ML-r2SCAN+rVV10 with HSE06 band edges gives a film of Au(110) [Fm-3m] on ZnSe2(110) [Pa-3], lattice match 4 (remark: this method failed a lab check) an Ec − EF at the interface of 1.06 eV.
ML-r2SCAN+rVV10 with HSE06 band edges predicts that a film of SiTe2(0001) [P-3m1] on InSb(110) [F-43m] (remark: this method failed a lab check) has an Ec − EF at the interface of 0.00 eV.
ML-r2SCAN+rVV10 with HSE06 band edges predicts that C2/m CuAl(10-1) on P63/m Si3N4(0001), fit 2 (remark: this method failed a lab check) has an Ec − EF at the interface of 3.88 eV.
ML-r2SCAN+rVV10 with HSE06 band edges gives Fm-3m Au(110) on F-43m GaAs(111)B (remark: this method failed a lab check) an Ec − EF at the interface of 0.91 eV.
ML-r2SCAN+rVV10 with HSE06 band edges predicts that a film of CuAl(11-2) [C2/m] on HfSiO4(101) [I41/amd] (remark: this method failed a lab check) has an Ec − EF at the interface of 2.69 eV.
ML-r2SCAN+rVV10 with HSE06 band edges predicts that a film of W5Si3(101) [I4/mcm] on PbBr2(001) [Pnma] (remark: this method failed a lab check) has an Ec − EF at the interface of 0.80 eV.
ML-r2SCAN+rVV10 with HSE06 band edges gives a film of Ta5Ge3(110) [I4/mcm] on MgBr2(0001) [P-3m1] (remark: this method failed a lab check) an Ec − EF at the interface of 0.82 eV.
ML-r2SCAN+rVV10 with HSE06 band edges gives a film of MoP(10-10) [P-6m2] on GeO2(10-11) [P3121] (remark: this method failed a lab check) an Ec − EF at the interface of 1.20 eV.
ML-r2SCAN+rVV10 with HSE06 band edges predicts that a film of Pt(110) [Fm-3m] on BaSiO3(001) [P212121], lattice match 2 (remark: this method failed a lab check) has an Ec − EF at the interface of 3.13 eV.
ML-r2SCAN+rVV10 with HSE06 band edges predicts that Cmcm NiB(111) on Pnma MoO3(100) (remark: this method failed a lab check) has an Ec − EF at the interface of 0.27 eV.
ML-r2SCAN+rVV10 with HSE06 band edges predicts that a film of Li(111) [Im-3m] on SrZrO3(110) [Pm-3m] (remark: this method failed a lab check) has an Ec − EF at the interface of 0.31 eV.
ML-r2SCAN+rVV10 with HSE06 band edges gives P-421c Pd4Se(001) on I-42d CaGeN2(001) (remark: this method failed a lab check) an Ec − EF at the interface of 2.67 eV.